However they are worded, all statements below give machine-learned estimates of the named method's results, not calculations or measurements. Some random noise has been added.

In this work, the interfacial segregation energy for interstitial Pt at the buried interface of Au-covered Ge(111) (remark: an idealized interface) at the surrogate r2SCAN level is about -0.9 eV.
Property: pairing energy (isolated neutral defects minus neutral pair, positive if bound); system: a single Zn interstitial immediately neighbouring Sn on a host lattice site in Ge (Fd-3m); surrogate HSE06 value: 0.4 eV.
The value we adopt for the surrogate r2SCAN work of separation (relaxed separated slabs minus the joined interface, per unit area, with the impurity on its preferred side) of the interface between Al(111) and molybdenum disilicide-type MoSi2(101) containing H at 12.4 atoms per nm² (remark: not checked against measurements) is 0.75 J/m².
Here the defect binding energy (pair and separate parts all uncharged, positive means bound) for the first-neighbour pair formed by an interstitial Ru atom and a single Ru interstitial in rhombohedral LaAlO3 is given by surrogate HSE06 as 0.6 eV.
